# Output of a DFT surrogate for real and hypothetical materials (not first-principles results)

We ran ML-r2SCAN meta-GGA on Rb₂Li₁₄Zr₃O₁₄ (space group Immm) (300 K) and found that its lattice thermal diffusivity is 1.0 mm²/s.
When Cd2GeSc2S6 (space group C2/m) (at 300 K) is calculated with ML-r2SCAN meta-GGA, the lattice thermal diffusivity is 0.7 mm²/s.
We ran ML-r2SCAN meta-GGA on MgTi2O5 (space group Cmcm) (at 300 K) and found that its lattice thermal diffusivity is 3.1 mm²/s.
When Cu₃Zn(OH)₆I₂ (space group R3̄m) (300 K) is calculated with ML-r2SCAN meta-GGA, the lattice thermal diffusivity is 1.8 mm²/s.